{"formula": "a-Nb-Bi-Sb-Se (14 at.% Bi, 11 at.% Sb and 10 at.% Se, balance Nb)", "xc": "ML-r2SCAN with HSE06's shift", "remark": "a learned potential made the glass; this method failed a lab check", "estimated Tauc optical gap [eV]": 2.35}
{"formula": "CuAu(101) bonded to B-ended ScB2(11−21)", "xc": "ML-r2SCAN+rVV10", "remark": "this method failed a lab check", "work of separation (WoS) [J m⁻²]": 3.03}
{"formula": "C1 N2 Zn5", "sg": "P2221", "xc": "ML-r2SCAN", "formation energy per atom [eV/atom]": 0.03}
{"formula": "(10-1)-oriented Au2 O3 Zn2 surface", "sg": "C2/c", "case": "from the bulk band edges", "xc": "ML-r2SCAN", "ionisation energy [eV]": 5.18}
{"formula": "Ir2 O6 Sm1", "sg": "P-31m", "xc": "ML-HSE06", "remark": "4f levels left out", "estimated band-gap energy [eV]": 0.53}
{"formula": "cubic LaPt2(111)/tetragonal MgH2(100)", "xc": "ML-r2SCAN+rVV10", "remark": "this method failed a lab check", "work of interfacial separation [J m⁻²]": 1.63}
{"formula": "Al2 O7 Zr2", "sg": "P21/c", "xc": "ML-r2SCAN+rVV10", "estimated band-gap energy [eV]": 4.51}
{"formula": "As4 Au3 La3", "sg": "I-43d", "xc": "ML-r2SCAN and r2SCAN+rVV10", "clamped-ion dielectric permittivity ε(∞)": 20.6}
{"formula": "amorphous hafnium aluminum lanthanum oxide (Al/(Hf+Al+La) = 0.19, La/(Hf+Al+La) = 0.16)", "xc": "ML-r2SCAN with HSE06's shift", "remark": "a learned potential made the glass; this method failed a lab check", "estimated Tauc optical gap [eV]": 5.61}
{"formula": "a-SiO2/a-HfO2 interface with Y–In oxide interlayer (cation ratio 75:25)", "xc": "ML-r2SCAN", "remark": "a learned potential made the glass; this method failed a lab check; the HfO2 is largely crystalline", "gate threshold voltage shift [V]": -0.330}
{"formula": "Al2 Cr1 O6", "sg": "I-42m", "xc": "ML-r2SCAN, quasi-harmonic to first order", "mean linear thermal expansion coefficient at 300 K from r2SCAN [ppm/K]": 6.9}
{"formula": "Na(110) bonded to BaO(001)", "xc": "ML-r2SCAN+rVV10", "remark": "this method failed a lab check", "work of separation (WoS) [J m⁻²]": 0.34}
{"formula": "(0001)-oriented At1 Ba3 Mn1 O15 Rb1 surface", "sg": "P312", "xc": "ML-PBEsol", "surface energy [J m⁻²]": 0.32}
{"formula": "Cu2 Hg1 In1 S2 Te2", "sg": "C2", "xc": "ML-r2SCAN+rVV10", "remark": "without LO-TO splitting", "top zone-centre optical mode [cm-1]": 295}
{"formula": "Ba2 Bi2 H7 In1 O11", "sg": "P-1", "xc": "ML-r2SCAN", "bulk modulus [GPa]": 44.6}
{"formula": "Ag9 In1 Pd1 Sc4", "sg": "I4", "xc": "ML-r2SCAN", "electrical resistivity at 300 K [μΩ·cm]": 22.4}